Within ML-r²SCAN, Rh6Ir2Ge (rhodium iridium germanide) [#12] is found to have a formation energy from the elements of -0.10 eV/atom.

Ag3Sn on diamond(001) was studied in ML-r²SCAN with HSE06 band edges (remark: this method failed a lab check), where its φBn equals 4.40 eV.